Provenance: each value below was estimated by a machine-learned model emulating the named method, and none was calculated or measured. Some random noise has been added.

The surrogate DFT-r2SCAN functional places the relaxed separation work (lower of the values for leaving the impurity on the film or on the substrate) for the Ta(110)/Ti-terminated 211 MAX-type Ti2AlN(0001) interface with 11.8 atoms/nm² of B (remark: not checked against measurements) at 5.7 J m-2.
[surrogate DFT-r2SCAN] The work of separation (relaxed separated slabs minus the joined interface, per unit area, with the impurity on its preferred side) for the interface between La(111) and Hf-terminated aluminium diboride-type HfB2(0001) containing an amount of B equivalent to 0.83 ML (remark: not checked against measurements) is about 3.36 J m-2.
Going by surrogate DFT-r2SCAN, the relaxed film-substrate work of separation for a film of Al(111) on C49-type HfSi2(101) with Cl at 0.95 monolayer coverage at the interface (remark: not checked against measurements) should be about 1.01 J m-2.
Our surrogate DFT-r2SCAN estimate of the work of adhesion (energy per area to part the interface into relaxed surfaces, leaving the impurity where the energy is lower) for the Au(111)/X2 oxyorthosilicate-type Y2SiO5(-111) stack with 1.3e15 atoms/cm² of O between the layers (remark: not checked against measurements) is 0.5 J m-2.
If surrogate DFT-r2SCAN is used for the Cu(111)/orthorhombic perovskite-type NaTaO3(010) boundary decorated with a sheet density of 1.3e15 C atoms per cm² (remark: not checked against measurements), the resulting work of separation (relaxed separated slabs minus the joined interface, per unit area, with the impurity on its preferred side) is about 0.4 J m-2.
Density functional theory with surrogate r2SCAN+rVV10 puts the work of separation (relaxed, with the impurity staying on whichever surface gives the lower energy) for the W(110)-on-molybdenum disilicide-type MoSi2(101) interface carrying 12.4 atoms/nm² of Cl (remark: this method has passed no lab check, and failed one on pairs that react) at 1.4 J m-2.
When the La(111)/CrB-type VB(101) interface after the addition of O at 12.8 atoms per nm² (remark: not checked against measurements) is treated with surrogate DFT-r2SCAN, the relaxed interfacial work of separation is about 0.8 J m-2.
With the surrogate DFT-r2SCAN functional, the relaxed adhesion energy (work per area to split the interface, minimized over which surface keeps the impurity) for TiN(001) on WC-terminated ζ-Fe2N-type W2C(110) with 7.5 atoms of Zr per square nanometre trapped beneath the film (remark: not checked against measurements) works out to 1.6 J m-2.
Note on Ag(111)/rock salt-type TiN(001) with an amount of C equivalent to 1/2 ML between film and substrate (remark: not checked against measurements): relaxed separation work (lower of the values for leaving the impurity on the film or on the substrate) with surrogate DFT-r2SCAN is about 0.76 J m-2.
